Estimated by a model fitted to DFT

tetragonal SnO, diffusion of O-site As via O vacancies, -1 charge state / ML-r2SCAN / migration barrier: 2.17 eV
rhombohedral LaAlO3, Ca(i) migration, +2 charge state / ML-predicted HSE06 / migration barrier: 1.42 eV
fcc Au, diffusion of Au-site Ge via Au vacancies / ML-r2SCAN / migration barrier: 0.29 eV
alpha-quartz SiO2 [P3221], C on O's site next to a vacancy of Si / ML-estimated HSE06 (remark: shallow levels aren't counted) / (0/-1) CTL above the VBM: 4.58 eV
alpha-quartz GeO2, Li(i)–Y(Ge) complex / estimated HSE06 / pairing energy (> 0 is attractive) for Y(Ge)′ + Li(i)^{•} ⇌ (Y(Ge)–Li(i))^{×}: 1.14 eV
InGaZnO4 [P2/m], La(In)–Ag(In) complex, compositionally ordered alloy / ML-predicted HSE06 (remark: shallow levels aren't counted) / (0/-1) CTL above the VBM: 0.82 eV
Si-I, Pt(Si)–Ge(Si) complex / estimated HSE06 / pairing energy (> 0 is attractive) for Ge(Si)^{×} + Pt(Si)′ ⇌ (Ge(Si)–Pt(Si))′: 0.01 eV
monoclinic ZrO2, Co(i) migration, +3 charge state / ML-HSE06 / migration barrier: 3.37 eV